Surrogate-model predictions

At the ML-predicted r²SCAN+rVV10 level, the KMgF3(110)–Ir(001) interface (remark: this method failed a lab check: a work of adhesion's change between two substrates) shows a work of separation of 0.71 J/m².
According to ML-predicted r²SCAN+rVV10, orthorhombic SiS2(110) on a tetragonal BaWO4(112) substrate has a work of separation of 0.24 J/m².
At the ML-predicted r²SCAN+rVV10 level, orthorhombic W2C(111) on a 1T'-MoTe2(001) substrate shows a work of separation of 1.72 J/m².
According to ML-predicted r²SCAN+rVV10, Pnma FeB(110) on P4/mmm TiAlN2(110) [rock salt (100)] has a work of separation of 2.04 J/m².